Predictions of a model fitted to DFT for materials that may not exist (not calculations)

We ran ML-r2SCAN on a (001)-oriented surface of Ga<sub>3</sub>V<sub>5</sub> (P2<sub>1</sub>2<sub>1</sub>2) and found that its surface energy γ is 2.08 J/m^2.
When a (001)-oriented surface of PtRu<sub>5</sub> (Cmmm) is calculated with ML-r2SCAN, the surface energy γ is 2.71 J/m^2.
We ran ML-r2SCAN+D4 on the (010) surface of CrHfSe4 (Pmn21) and found that its surface energy γ is 0.17 J/m^2.
When a (100)-oriented surface of CaCu<sub>2</sub>S<sub>2</sub>Se<sub>2</sub>Si (C2) is calculated with ML-r2SCAN, the surface energy γ is 0.33 J/m^2.